Within ML-r²SCAN, Cu₃Be₄Hf₂As₉F₄₃ (C222₁) is found to have a conduction-band effective mass of 24.8 m₀.
Within ML-r2SCAN+U, Nd₄Si₂PO₈Cl (P2₁/m) is found to have a conduction-band effective mass of 2.00 m₀.
HgAgCsSe₂ (Cmme) was studied in ML-r2SCAN+rVV10, where its conduction-band effective mass equals 0.43 m₀.
Within ML-r2SCAN+U, Ti₂CoO₅ (C2/c) is found to have a conduction-band effective mass of 3.2 m₀.
Within ML-r2SCAN+rVV10, WO₂F₂ (Cmcm) is found to have a conduction-band effective mass of 0.85 m₀.
K4NaBr5 (Immm) was studied in ML-r2SCAN+rVV10, where its conduction-band effective mass equals 0.38 m₀.
W₂TlCs₃S₈ (P3̄m1) was studied in ML-r2SCAN+rVV10, where its conduction-band effective mass equals 1.70 m₀.
FeGeS₂ (C222) was studied in ML-r²SCAN, where its conduction-band effective mass equals 1.81 m₀.
CdU₆Ca₂Sr₃O₂₄ (P2₁/c) was studied in ML-r²SCAN, where its conduction-band effective mass equals 26.7 m₀.
InSeF (P3m1) was studied in ML-r2SCAN+rVV10, where its conduction-band effective mass equals 0.247 m₀.
Within ML-r²SCAN, AuCuLi₂K₂Cs₂O₄ (Pnnm) is found to have a conduction-band effective mass of 1.36 m₀.
V₂Zn₃Mn₃O₁₆ (P1) was studied in ML-r2SCAN+U, where its conduction-band effective mass equals 16.6 m₀.
K₃Rh(Ge₂O₄)₂Cl₂·4H₂O (C2/m) was studied in ML-r²SCAN, where its conduction-band effective mass equals 0.67 m₀.
Ba6Sn7S20 (C2/c) was studied in ML-r2SCAN+rVV10, where its conduction-band effective mass equals 0.91 m₀.
Within ML-r2SCAN+U, ZnCrO(PO4) (C2/c) is found to have a conduction-band effective mass of 2.23 m₀.
Within ML-r2SCAN+U+rVV10, CdRbCs₂Br₂Cl₄ (P1̄) is found to have a conduction-band effective mass of 7.7 m₀.
LiAgH₁₀C₆N₄O₂ (P1̄) was studied in ML-r2SCAN+rVV10, where its conduction-band effective mass equals 1.98 m₀.
Within ML-r2SCAN+rVV10, Li2S2O6·2H2O (Pnma) is found to have a conduction-band effective mass of 2.72 m₀.
SnTi₂La₄O₁₂ (R3̄) was studied in ML-r²SCAN, where its conduction-band effective mass equals 5.8 m₀.
Within ML-r2SCAN+rVV10, GeS (Pnma) is found to have a conduction-band effective mass of 0.34 m₀.
Within ML-r²SCAN, NaScP4O12 (P21/c) is found to have a conduction-band effective mass of 16.6 m₀.
Within ML-r2SCAN+rVV10, In₃AsSe₆ (Pm) is found to have a conduction-band effective mass of 0.32 m₀.
Ca3YBiAs4 (P21) was studied in ML-r2SCAN+rVV10, where its conduction-band effective mass equals 0.38 m₀.
Within ML-r²SCAN, TiMg₃O₅ (P6₃/mmc) is found to have a conduction-band effective mass of 1.17 m₀.